Q: What does ML-RPBE give for the (0001) surface of Mn2NiN3 in P63/mmc?
A: The adsorption energy of O by RPBE is 1.35 eV.

Q: What does an ML model of the study of adsorption in HSE06+D4 (starting from r²SCAN+rVV10's structures) give for a (100)-oriented InGe₂P surface in Pmn2₁?
A: The adsorption energy of S by HSE06+D4 is -0.63 eV.

Q: What does an ML model of the study of adsorption in HSE06+D4 (starting from r²SCAN's structures) give for the (123) surface of Ti5ScRh6 in Immm?
A: The adsorption energy of OH by HSE06+D4 is -2.12 eV.

Q: What does ML-RPBE give for a (101̄4)-oriented ZrNbC₂ surface in R3̄m?
A: The adsorption energy of H by RPBE is 0.00 eV.

Task: estimate the ML-r2SCAN meta-GGA result for a (001)-oriented Li₃Mo₃N₄ surface in P4mm.
Answer: adsorption energy of O by r2SCAN -0.69 eV

Q: What does an ML model of the study of adsorption in HSE06 (starting from r²SCAN's structures) give for a (112̄)-oriented Hf₃Nb₂Ni₉As₂P₄ surface in P1̄?
A: The adsorption energy of H by HSE06 is -0.97 eV.

Q: What does ML-RPBE give for a (102)-oriented Li₂CaTiO₄ surface in Pnma?
A: The adsorption energy of H by RPBE is 0.87 eV.

Q: What does ML-RPBE give for a (100)-oriented SnSi₂S₆ surface in C2/c?
A: The adsorption energy of OH by RPBE is 0.81 eV.

Q: What does an ML model of the study of adsorption in HSE06 (starting from r²SCAN's structures) give for a (111)-oriented Ba₂Mg₃GeS₇ surface in Fd3̄m?
A: The adsorption energy of C by HSE06 is 4.34 eV.

Task: estimate the ML-RPBE result for a (010)-oriented YSc surface in Cm.
Answer: adsorption energy of H by RPBE -0.97 eV

Task: estimate the ML-RPBE result for a (123)-oriented Mg₁₄VZnFeW₈ surface in I4̄.
Answer: adsorption energy of OH by RPBE -1.61 eV

Task: estimate the ML model of the study of adsorption in HSE06+D4 (starting from r²SCAN's structures) result for a (100)-oriented SbO₂ surface in P4₂/mnm.
Answer: adsorption energy of H by HSE06+D4 -0.53 eV

Task: estimate the ML-r2SCAN meta-GGA result for a (311̄)-oriented Y₅TiN₆ surface in C2/m.
Answer: adsorption energy of F by r2SCAN -2.35 eV

Task: estimate the ML-RPBE result for the (10-10) surface of Mn6ZnSb in P-6m2.
Answer: adsorption energy of N by RPBE -1.18 eV

Task: estimate the ML-RPBE result for a (011)-oriented Ni₆Ge₂As surface in Amm2.
Answer: adsorption energy of H by RPBE -0.50 eV

Q: What does ML-RPBE give for a (010)-oriented Zr₉Ga₂Bi₄Te₈H surface in Cmmm?
A: The adsorption energy of N by RPBE is 0.34 eV.

Task: estimate the ML-RPBE result for a (0001)-oriented CsTh₂TlAg₂Cl₁₂ surface in P3̄1c.
Answer: adsorption energy of O by RPBE 2.61 eV

Task: estimate the ML-RPBE result for a (211)-oriented Ni₂NbMg surface in Fm3̄m.
Answer: adsorption energy of O by RPBE -1.91 eV

Task: estimate the ML-r2SCAN meta-GGA result for a (101)-oriented Pr₃TaO₇ surface in Cmcm.
Answer: adsorption energy of N by r2SCAN 1.60 eV

Q: What does ML-RPBE give for a (101̄2)-oriented TlHfSe₂ surface in P3̄m1?
A: The adsorption energy of S by RPBE is -0.94 eV.

Task: estimate the ML model of the study of adsorption in HSE06 (starting from r²SCAN's structures) result for a (101̄0)-oriented MoNi surface in P3̄.
Answer: adsorption energy of H by HSE06 -0.93 eV

Q: What does an ML model of the study of adsorption in HSE06+D4 (starting from r²SCAN's structures) give for a (011̄2)-oriented YMgAlS₄ surface in P3̄m1?
A: The adsorption energy of H by HSE06+D4 is 0.85 eV.

Q: What does an ML model of the study of adsorption in HSE06 (starting from r²SCAN's structures) give for a (111)-oriented NiSe₆I₂ surface in P1̄?
A: The adsorption energy of H by HSE06 is 0.29 eV.

Q: What does an ML model of the study of adsorption in HSE06 (starting from r²SCAN's structures) give for a (111)-oriented Sc₂V₄Zn₃C₃ surface in C2/c?
A: The adsorption energy of O by HSE06 is -2.65 eV.

Q: What does ML-RPBE give for a (100)-oriented TiAgGe surface in Pnma?
A: The adsorption energy of O by RPBE is -1.62 eV.

Task: estimate the ML-RPBE result for a (112̄)-oriented TiV₅C₃ surface in C2/m.
Answer: adsorption energy of OH by RPBE -2.01 eV

Q: What does an ML model of the study of adsorption in HSE06+D4 (starting from r²SCAN's structures) give for a (121)-oriented LaInO₃ surface in Pnma?
A: The adsorption energy of H by HSE06+D4 is -0.54 eV.

Q: What does ML-RPBE give for a (011̄1)-oriented CaAl₂Cu₁₀Hg surface in P3m1?
A: The adsorption energy of N by RPBE is 0.08 eV.

Q: What does ML-RPBE give for a (100)-oriented ZnGa₂ surface in P4/mmm?
A: The adsorption energy of H by RPBE is 0.42 eV.

Q: What does ML-r2SCAN meta-GGA give for a (001)-oriented SrAgGe₂ surface in Pnma?
A: The adsorption energy of H2O by r2SCAN is -0.75 eV.

Task: estimate the ML-RPBE result for the (0001) surface of ZnBe2P2 in P-3m1.
Answer: adsorption energy of S by RPBE 0.01 eV

Task: estimate the ML-RPBE result for the (001) surface of Mn2FeGaO6 in P1.
Answer: adsorption energy of C by RPBE 3.95 eV